Estimates for ideal, clean interfaces

formula & method & ideal work of separation [J/m^2] \\
\hline
anti-ThCr2Si2-type Gd$_2$BiO$_2$(101) grown on α-Pt$_2$Si(100) & ML-estimated r2SCAN+rVV10 & 1.55 \\